Surrogate-model predictions

CrB4(101) on top of Cu3VSe4(100) / ML-estimated r²SCAN+rVV10 (remark: this method failed a lab check: work of separation) / ideal work of separation (W_sep) 1.34 J/m²
HoTl(100) on top of Ir3Ge7(100) / ML-estimated r²SCAN+rVV10 / ideal work of separation (W_sep) 3.18 J/m²
NbP(103) on top of Ho(10-10) / ML-estimated r²SCAN+rVV10 / ideal work of separation (W_sep) 3.34 J/m²
RuAl(110)/HfN(110) (rock salt structure) stack / ML-estimated r²SCAN+rVV10 (remark: this method has passed no lab check, and failed one on pairs that react) / separation work 3.75 J/m²